Sr2AlF8 (space group C2/m) by ML-HSE06 => predicted band gap 2.15 eV
Sr5Ge2Bi2 (space group Cmce) by ML-HSE06 => predicted band gap 0.07 eV
CsGa(SeO<sub>3</sub>)<sub>2</sub> (space group C2/m, No. 12) by ML-HSE06 => predicted band gap 5.70 eV
Cu<sub>2</sub>InAlSe<sub>2</sub>S<sub>2</sub> (space group P1, No. 1) by ML-GW (G0W0@r2SCAN) => predicted band gap 1.27 eV
B<sub>17</sub>AsN<sub>18</sub> (space group P3m1, No. 156) by ML-HSE06+D3 => predicted band gap 4.05 eV
KMg<sub>2</sub>AlS<sub>4</sub> (space group Pmn2<sub>1</sub>, No. 31) by ML-HSE06 => predicted band gap 4.44 eV
CuMnO<sub>4</sub> (space group Pca2<sub>1</sub>, No. 29) by ML-HSE06 => predicted band gap 1.36 eV
H<sub>15</sub>C<sub>14</sub>N<sub>7</sub>O<sub>9</sub> (space group Cm, No. 8) by ML-HSE06 => predicted band gap 3.10 eV
CdGe<sub>2</sub>Br<sub>6</sub> (space group C2/m, No. 12) by ML-HSE06 => predicted band gap 3.18 eV
GaAg<sub>9</sub>B<sub>2</sub>Te<sub>24</sub> (space group R-3m, No. 166) by ML-HSE06 => predicted band gap 0.00 eV
Cs<sub>4</sub>KH<sub>3</sub>F<sub>2</sub> (space group Immm, No. 71) by ML-HSE06 => predicted band gap 3.97 eV
AgIn2AlO5 (space group P-6m2) by ML-HSE06 => predicted band gap 2.10 eV